Surrogate-model predictions

Formula & Symmetry & Case & Theory & Remark & Result \\
\hline
Cu2O & Pn-3m & Re atom at an interstitial site [+3], cuprite & ML-predicted HSE06 & - & migration barrier 1.08 eV \\
4H-SiC & - & Cl on C's site next to Sn on Si's site & ML-predicted HSE06 & shallow levels aren't counted & transition level above valence band (+1/0) 2.57 eV \\